According to ML-DFT-r2SCAN, FMoNdSe4 [P61] has a density-of-states mass of conduction electrons of 2.3 mₑ.
According to ML-r²SCAN+rVV10, EuRbS2 [R-3m] has an elastic stiffness C11 of 78 GPa.
According to ML-DFT-HSE06, InMg2Se5Y [Cmc21] has a refractive index of 2.4.
According to ML-r²SCAN+rVV10, BaGa2Sb2 [Pnma] has an E(VB) − E(VB−1) of 0.02 eV.
At the ML-DFT-r2SCAN level, Zr8RhPd3 [P4/mmm] shows an elastic stiffness C11 of 203 GPa.
At the ML-DFT-r2SCAN level, Bi2La6S9Se3 [P21] shows an elastic modulus (E) of 80 GPa.
At the ML-r²SCAN+rVV10 level, Pd(001) on Sr-ended SrSnO3(010) (orthorhombic perovskite structure) (remark: this method failed a lab check) shows a wetting angle of 117 °.
According to ML-r²SCAN shifted to the HSE06 gap, CInK2O7P [P21/m] has a theoretical maximum power conversion efficiency of a 0.5 μm thick solar cell from direct absorption of 0 %.
According to ML-DFT-r2SCAN, IrMgNi3 [I4mm] has an interband imaginary permittivity ε″ at 2 eV of 23.
According to ML-DFT-r2SCAN, SrMg3Sc4Ga8Co8 [P4/mmm] has a cohesive energy per atom of 3.8 eV per atom.
At the ML-DFT-r2SCAN level, a (1 0 0) slab of CaHfO3 [I4/mcm] (from the bulk band edges) shows a conduction band minimum below the vacuum level of 1.6 eV.
According to ML-DFT-r2SCAN, Rh2YZn2 [P4/mbm] has an imaginary part of the dielectric function at 633 nm of 21.
At the ML-r²SCAN+U level, Sm8Zn3Co4Ni2O21 [I4/m] shows an elastic stiffness C44 of 67 GPa.
According to ML-DFT-r2SCAN, Cu12Ni5Sr2 [R-3m] has an interband imaginary permittivity ε″ at 5 eV of 4.8.
At the ML-r²SCAN+rVV10 level, Br2ClF3Li2Sr2 [I-4m2] shows an energy separation between the two lowest conduction bands of 0.6 eV.
At the ML-r²SCAN+U+rVV10 level, Cl7TeYb [P1] shows a Debye characteristic temperature of 153 K.
At the ML-DFT-r2SCAN level, LiO6RhSi2 [C2/c] shows a net spin moment of 0.00 μB/atom.
According to ML-DFT-r2SCAN, BaGeW3O9 [P-6c2] has an E_ZPE of 69 meV per atom.
At the ML-DFT-r2SCAN level, Ni12Sb3V [P4/mmm] shows a lightness in the CIE L*a*b* color space of 82.
According to ML-DFT-r2SCAN, Ba2CoGe2 [C2/m] has a vF,rms of 2.1 ×10⁵ m/s.
At the ML-DFT-r2SCAN level, B20Fe2Mn3Ti3V2 [P1] shows a Debye velocity of 7.1 km s⁻¹.
According to ML-DFT-r2SCAN, As2BMg8 [P-3m1] has an interband imaginary permittivity ε″ at 5 eV of 4.1.
At the ML-r²SCAN+rVV10 level, La4SSiTe2 [P2/m] shows a net spin moment of 0.00 μB/atom.
According to ML-DFT-r2SCAN, AlAs2Li7 [Pmmm] has a ρ·λ of 49 ×10⁻¹⁶ Ω m².